A fitted model's guesses for real and hypothetical materials (not simulated directly).

1. Ba₂CoO₄ (P4₁22): ML-r2SCAN+U and HSE06 highest polar longitudinal frequency 718 cm-1
2. BaThCu₂PtO₈ (P2₁): ML-r2SCAN+SOC conduction spin splitting 7.2 meV